Estimates, from a fitted model

# ML-estimated bandgap [eV]; ML-estimated melting point [K]; ML-estimated formation enthalpy [eV atom⁻¹]; ML-estimated electronic permittivity; ML-estimated bulk modulus [GPa]
Cd0.94Mg0.06GeP2 | 1.77, 1077, -0.19, 10.1, 78
HFe(WO4)2 | 2.39, 1216, -1.94, 4.41, 85
Pr0.9Tm0.1Er3S6 | 2.25, 1882, -2.34, 6.5, 78
Ba3P2.4As0.6ClO10 | 5.88, 1564, -2.96, 2.73, 63
EuEr0.6Ho0.4CuS3 (#62) | 1.73, 1558, -1.91, 6.7, 60
Sn0.99Ge0.01S | 1.13, 1085, -0.53, 13.7, 35.2
Cu0.92Ni0.08W3Se2O12 | 2.24, 1062, -1.61, 4.76, 65
NdAsSe4 | 1.41, 1088, -0.95, 7.8, 39.4
SnSO | 2.41, 1283, -1.17, 5.5, 60
SrZnGeS4 | 3.44, 1311, -1.22, 4.91, 41.8
Sc0.08Ga0.92N | 3.43, 2139, -0.80, 5.1, 187
K2SnAs2S5.7O0.3 | 1.97, 766, -0.72, 5.4, 21.4
InP0.79Sb0.21 | 0.91, 1119, -0.29, 10.8, 63
H2NiS2 | 1.75, 843, -0.33, 5.7, 29.8
Cd3InTe4I | 1.79, 1065, -0.51, 6.8, 25.2
Na0.64Cu0.36Al5S8 | 3.06, 1286, -1.34, 4.83, 56